| crystal | space group | case | functional | remark | result |
|---|---|---|---|---|---|
| Ti3Au on ZnO(0001) | - | - | ML-r²SCAN with HSE06 band edges | this method failed a lab check | electron barrier -0.67 eV |
| Hg0.375Cd0.5Mg0.125S0.1875Se0.25Te0.5625/Al0.1875In0.8125As on Ge(110) | - | - | ML-HSE06 + spin-orbit coupling | this method failed a lab check | electron barrier from the first layer into the second 0.36 eV |
| amorphous As40Ge25Te35 | - | - | ML-r²SCAN with HSE06's shift | a learned potential made the glass; this method failed a lab check | estimated Tauc gap 0.61 eV |
| a-ZrO2 with a Mo3Mg overlayer | - | - | ML-r²SCAN | a learned potential made the glass; this method failed a lab check | effective work function 3.65 eV |
| β-Al0.25In0.5Ga1.25O3/β-Al0.25Ga1.75O3 on β-AlGaO3(010) | - | - | an ML model of a dielectric-dependent hybrid + spin-orbit coupling | this method failed a lab check | hole barrier from the first layer into the second 0.19 eV |
| RbSrYCl6 | Cm | - | ML-r²SCAN+rVV10 | - | hole mass 6.4 m_e |
| SrGe3Te4 | Pm | - | ML-r²SCAN and r²SCAN+rVV10 | - | static permittivity 46.5 |
| Ba3Ga4As6 | P21/m | - | ML-r²SCAN | - | electronic permittivity by r2SCAN 10.7 |
| Sc3V4Si4Pd6Se3 | P312 | - | ML-r²SCAN | - | shear modulus 51 GPa |
| amorphous Cu40C49Hf11 at 2.249 g/cm³ | - | - | ML-r²SCAN+rVV10 | a learned potential made the glass | Young's modulus 159 GPa |
| Ba2SrWN4 | Pmn21 | neutral N vacancy, N-rich | ML-r²SCAN | - | defect formation energy 3.06 eV |
| Hf7SnO15 | P21 | V_Hf^0, Hf-rich conditions | ML-r²SCAN | - | defect formation energy 9.14 eV |
| Zr2N2S | P-3m1 | (0001) surface, from the bulk band edges | ML-r²SCAN | - | ionization energy 6.34 eV |
| SrMgSe2 | Cmcm | - | ML-HSE06 | - | electronic permittivity 4.81 |
| amorphous Fe90Si10 oxynitride with 50% N | - | - | ML-r²SCAN+rVV10 | a learned potential made the glass | density 5.04 g/cm³ |
| a-As47Se35Ge9S9 | - | - | ML-HSE06 | a learned potential made the glass | estimated gap without tail states 2.08 eV |
| CuZn/6H-SiC(0001) stack | - | - | ML-r²SCAN | - | interface energy 1.92 J/m² |
| ML WSSe (Se side down) in contact with Cu(111) | - | - | ML-r²SCAN+rVV10 | - | unrelaxed work of separation 0.73 J/m² |
| Sr7La5Sn21S36 | P4/mmm | S migration by the vacancy mechanism, path: the easiest | ML-r²SCAN+rVV10 on a learned potential's paths | - | migration barrier 0.94 eV |
| Cd2Be3InGa4Sb5S5 | P21/c | - | ML-HSE06 with spin-orbit coupling where it matters, averaged at 300 K, over all directions | - | mean hole mass in HSE06 0.271 mₑ |
| a-S52Sb43As5 | - | - | ML-r²SCAN+D3 | a learned potential made the glass | estimated gap without tail states 1.65 eV |
| Zn2GaAsS2 | Pmn21 | (130) surface plane | ML-r²SCAN | - | surface energy 0.54 J/m2 |
| amorphous TiO2-doped MgO (13 mol% TiO2) | - | - | ML-r²SCAN with HSE06's shift | a learned potential made the glass; this method failed a lab check | estimated Tauc gap 4.41 eV |
| Ga3Se4 | P-43m | - | ML-r²SCAN+rVV10 | - | plasma frequency 3.62 eV |